Estimates, from a fitted model

# ML-estimated dielectric constant; ML-estimated average volume per atom [Å³/atom]; ML-estimated high-frequency dielectric constant
Mg3Nb2H44O30 | 6.4 8.5 2.5
Bi0.38Y0.62VO4 | 22 13.5 4.7
Sr3MgTa2O9 | 27 12.8 4.0
Li4Zn3As3ClO12 | 6.8 13.2 2.7
GdInCl6 | 7.0 27 3.3
Ni3SeO6 | 9 10.4 4.1
Ta3S7F | 27 20 11
ScP2Cl9 | 5.1 28 3.2
Er2CuS4 | 13 21 6.7
Ca2C | 18 23 8
Ca3LaNb3O12 | 34 13.0 4.4
Sr3Ge2B5.88P0.12O16 | 9 11.0 2.8
Sr2CeNb2FeO10 | 33 12.9 4.9
AlCd3TeH2O8 | 12 11.4 3.5
CoTeWO6 | 14 13.0 4.5
Ca3W0.95Ta0.05O6 | 20 12.9 4.0
SbF5 | 4.9 15.1 2.0
Sr7Sc6Al2O19 | 17 13.8 3.6
Al0.69In0.31N | 10 11.8 4.7
Sr4InBi3S10 | 38 26 7.6
Zn2.6Ba0.4N2 | 21 12.9 7.0
MnCd3Se4O12 | 10 14.8 3.6
Lu3GaS6 | 12 22 5.8
Sr3TiGe2O9 | 38 12.1 4.1
Na3SrVCO7 | 7.9 13.5 2.8
AlCr3O6 | 11 9.5 4.7
Sr3MgSb2Se9 | 19 28 7.3
K2EuH4 | 9 19.7 3.6
Fd-3m Nb2Pd2O7 | 19 12.1 6.6
GdTiNbS6 | 35 21 11
LaScS3 | 23 22 7.1
K4Be3As3ClO12 | 6.0 15.4 2.5